Estimated by a model fitted to DFT

{"formula": "film of hexagonal C(0001) on ScB2(11-20)", "xc": "ML-predicted r2SCAN+rVV10", "interface separation energy [J/m^2]": 0.75}
{"formula": "film of TiAlN2(110) [rock salt (100)] on Pt3Te4(0001)", "xc": "ML-predicted r2SCAN+rVV10", "interface separation energy [J/m^2]": 0.86}
{"formula": "film of Ni2Ge(100) on Ag(100)", "xc": "ML-predicted r2SCAN+rVV10", "interface separation energy [J/m^2]": 2.1}
{"formula": "film of RbCl(100) on ScPtSb(100)", "xc": "ML-predicted r2SCAN+rVV10", "interface separation energy [J/m^2]": 0.53}
{"formula": "film of Ta5Si3(101) on InF3(01-12)", "xc": "ML-predicted r2SCAN+rVV10", "remark": "this method failed a lab check: work of separation", "interface separation energy [J/m^2]": 2}
{"formula": "F-43m AlAs(100) on Fd-3m ZnGa2O4(100)", "xc": "ML-predicted r2SCAN+rVV10", "interface separation energy [J/m^2]": 3.13}
{"formula": "I4/mcm Pt3Ge(211) on P6/mmm TaB2(0001)", "xc": "ML-predicted r2SCAN+rVV10", "interface separation energy [J/m^2]": 4.92}
{"formula": "Ag(111) on PtSi(210) (MnP structure)", "xc": "ML-predicted r2SCAN+rVV10", "remark": "this method has passed no lab check, and failed one on pairs that react", "work of interfacial separation per unit area [J/m^2]": 1.96}